Approximate values: calculated results with some random noise added.

Within the approximate DFT-HSE06 approximation, the complex binding energy for neutral defects (positive means attraction) for the (Si_In–Si_In) defect complex in bixbyite In2O3 (Ia-3, #206) takes the value 0.58 eV.
Applied to F on O's site next to N on O's site in HfO2 (Pca21), approximate DFT-HSE06 gives the complex binding energy for neutral defects (positive means attraction) as about 4.0 eV.
For the (Hf_Al–Cl_O) defect complex in α-Al2O3 (R-3c, #167) (remark: Cl_O–Hf_Al(0) has rearranged away from the named sites; the host may rearrange around Cl_O–Hf_Al(0)), approximate DFT-HSE06 gives the complex binding energy for neutral defects (positive means attraction) as 2.47 eV.
Approximate DFT-HSE06 | O on P's site next to Te on P's site in zinc-blende GaP (F-43m) (remark: the host may rearrange around O_P–Te_P(0)) | complex binding energy for neutral defects (positive means attraction) | about 1.91 eV
The short answer is that the approximate DFT-HSE06 complex binding energy for neutral defects (positive means attraction) for the (F_i–In_Hf) defect complex in baddeleyite-type HfO2 (remark: In_Hf–F_i(0) can rearrange into a lower defect; the host may rearrange around In_Hf–F_i(0); In_Hf–F_i can rearrange into a lower defect; the host may rearrange around F_i(0); F_i can rearrange into a lower defect) is 1.47 eV.
In this work, the complex binding energy for neutral defects (positive means attraction) for the (V_N–Mg_Si) defect complex in beta-Si3N4 at the approximate DFT-HSE06 level is about 4.98 eV.
Q: What is the approximate DFT-HSE06 complex binding energy for neutral defects (positive means attraction) for the (V_O–V_O) defect complex in Si2N2O (Cmc2_1, #36)? A: about 0.4 eV.
The value we adopt for the approximate DFT-HSE06 complex binding energy for neutral defects (positive means attraction) of the (Al_Si–Al_Si) defect complex in beta-Si3N4 is about 0.1 eV.
Estimated complex binding energy for neutral defects (positive means attraction) for the (O_S–O_S) defect complex in 2H-WS2 (P6_3/mmc, #194) (approximate DFT-HSE06): 0.2 eV.
The complex binding energy for neutral defects (positive means attraction) obtained with approximate DFT-HSE06 for the (V_O–V_Cu) defect complex in cuprite Cu2O (remark: the host may rearrange around v_Cu(0)) is about 0.3 eV.
Method: approximate DFT-HSE06; property: complex binding energy for neutral defects (positive means attraction); structure: S on O's site next to Ta on Hf's site in monoclinic HfO2 (P21/c) (remark: a level of S_O–Ta_Hf may be missing); value: about 0.42 eV.
When the (Sn_In–Si_Ga) defect complex in CuAu-I ordered InGaAs2 (P-4m2, #115, chemically ordered alloy) is treated with approximate DFT-HSE06, the complex binding energy for neutral defects (positive means attraction) is about -0.3 eV.
The entry for the (Sr_Hf–Sr_Hf) defect complex in m-HfO2 (remark: the host may rearrange around Sr_Hf–Sr_Hf(0); the host may rearrange around Sr_Hf(0)) records the approximate DFT-HSE06 complex binding energy for neutral defects (positive means attraction) as 1.4 eV.
Within the approximate DFT-HSE06 approximation, the complex binding energy for neutral defects (positive means attraction) for the (N_O–In_Sn) defect complex in cassiterite (SnO2) takes the value about 0.56 eV.
The short answer is that the approximate DFT-HSE06 complex binding energy for neutral defects (positive means attraction) for the (Li_i–Ga_Ge) defect complex in Ge is 1.20 eV.
What does approximate DFT-HSE06 give for the complex binding energy for neutral defects (positive means attraction) of the (Re_Mo–N_S) defect complex in molybdenite (MoS2) (P6_3/mmc, #194) (remark: the donor level of Re_Mo is probably too deep)? 0.87 eV.
Density functional theory with approximate DFT-HSE06 puts the complex binding energy for neutral defects (positive means attraction) for the (H_i–Y_Hf) defect complex in HfO2 (Pca2_1, #29) at 5.1 eV.
